Learned estimates of DFT results for possibly hypothetical materials (not first-principles results):

1. Na3OBr (Pm-3m): ML-DFT (r2SCAN) me* 0.34 m0
2. Ir₂Sc₆O (010) surface (P2₁/c, No. 14): ML-DFT (r2SCAN) surface energy γ 1.43 J m⁻²
3. Zn₃Si (102) surface (P4/mmm, No. 123): ML-DFT (r2SCAN) r²SCAN adsorption energy of H₂O -0.28 eV
4. LuLiP₂S₆ (C2/c, No. 15): ML-hybrid DFT (HSE06) estimated band gap 3.61 eV
5. NbAu₂(10-10) grown on CdP₂(100): ML-r²SCAN+rVV10 (remark: this method failed a lab check) ideal work of separation (W_sep) 2.42 J m⁻²
6. GdAgOS (Pca2₁, No. 29): ML-DFT (r2SCAN) me* 0.41 m0
7. LiTeOF5 (P-1): ML-DFT (r2SCAN) B0 17.1 GPa
8. Cd₄Ag₇KSi₄S₁₆ (P1, No. 1): ML-r²SCAN+rVV10 (remark: without LO-TO splitting) highest phonon wavenumber at q = 0 (without LO–TO splitting) 550 1/cm
9. WMoMg₂RbCsN₆ (P1, No. 1): ML-r²SCAN+rVV10 hole effective mass mh* 2.16 m0
10. YH2Cl (P-3m1): ML-r²SCAN+rVV10 me* 0.96 m0
11. BaTcO3 (P63/mmc): ML-r²SCAN, over all directions me* 2.35 m0
12. ScMnCr2Ga3Se12 (R3): ML-DFT (r2SCAN) shear modulus μ 22.0 GPa